Properties predicted by machine learning for real and hypothetical materials

Zr5BiS6 (#12)
functional: ML-r²SCAN
reflectance (dip in reflectance): 32.4 %